SrPd (Pbcm)
functional: ML-r²SCAN
resistivity times mean free path along best axis: 54.2 ×10⁻¹⁶ Ω m²

Ag3SrF (No. 65)
functional: ML-r2SCAN+rVV10
resistivity times mean free path along best axis: 14.1 ×10⁻¹⁶ Ω m²

Ti6AlRu4 (Cmcm)
functional: ML-r²SCAN
resistivity times mean free path along best axis: 19.8 ×10⁻¹⁶ Ω m²

PdGa5Co2 (No. 55)
functional: ML-r²SCAN
resistivity times mean free path along best axis: 14.8 ×10⁻¹⁶ Ω m²

Al29In7Ga14Si2Pt6 (C2/m)
functional: ML-r²SCAN
resistivity times mean free path along best axis: 14.2 ×10⁻¹⁶ Ω m²

NiPdRh3 (Cmc21)
functional: ML-r²SCAN
resistivity times mean free path along best axis: 7.0 ×10⁻¹⁶ Ω m²

NiHf6Si2 (No. 189)
functional: ML-r²SCAN
resistivity times mean free path along best axis: 6.24 ×10⁻¹⁶ Ω m²

CoIr2S5 (C2/c)
functional: ML-r2SCAN+rVV10
resistivity times mean free path along best axis: 46.7 ×10⁻¹⁶ Ω m²

Mg10Ir8Pd5I4O27 (Pmmm)
functional: ML-r²SCAN
resistivity times mean free path along best axis: 28.7 ×10⁻¹⁶ Ω m²

In3AgPd4Ba2 (No. 194)
functional: ML-r²SCAN
resistivity times mean free path along best axis: 13.7 ×10⁻¹⁶ Ω m²

InY6Mg (No. 123)
functional: ML-r²SCAN
resistivity times mean free path along best axis: 25.4 ×10⁻¹⁶ Ω m²

Ga2Au9Y3 (No. 71)
functional: ML-r²SCAN
resistivity times mean free path along best axis: 13.0 ×10⁻¹⁶ Ω m²

PtRh2YB (No. 123)
functional: ML-r²SCAN
resistivity times mean free path along best axis: 104 ×10⁻¹⁶ Ω m²

Cr5ScC5 (No. 12)
functional: ML-r²SCAN
resistivity times mean free path along best axis: 17.8 ×10⁻¹⁶ Ω m²

CoAuFe4 (P3)
functional: ML-r2SCAN+rVV10
resistivity times mean free path along best axis: 10.5 ×10⁻¹⁶ Ω m²

Co3Mo2Ti (No. 65)
functional: ML-r²SCAN
resistivity times mean free path along best axis: 10.5 ×10⁻¹⁶ Ω m²

SnGa3Ni4Y2 (No. 115)
functional: ML-r²SCAN
resistivity times mean free path along best axis: 10.0 ×10⁻¹⁶ Ω m²

Ir5Hf2Si3 (No. 36)
functional: ML-r²SCAN
resistivity times mean free path along best axis: 22.3 ×10⁻¹⁶ Ω m²

SrCaIr2 (Amm2)
functional: ML-r²SCAN
resistivity times mean free path along best axis: 15.9 ×10⁻¹⁶ Ω m²

Sc2AsZnAl6 (No. 99)
functional: ML-r²SCAN
resistivity times mean free path along best axis: 14.6 ×10⁻¹⁶ Ω m²

Y6InGe2Se3 (C2/m)
functional: ML-r2SCAN+rVV10
resistivity times mean free path along best axis: 32.5 ×10⁻¹⁶ Ω m²

Mg5In2Si2 (Cmce)
functional: ML-r²SCAN
resistivity times mean free path along best axis: 15.4 ×10⁻¹⁶ Ω m²

Sn4La5 (No. 12)
functional: ML-r²SCAN
resistivity times mean free path along best axis: 37.0 ×10⁻¹⁶ Ω m²

La2SrTe3 (No. 164)
functional: ML-r2SCAN+rVV10
resistivity times mean free path along best axis: 24.7 ×10⁻¹⁶ Ω m²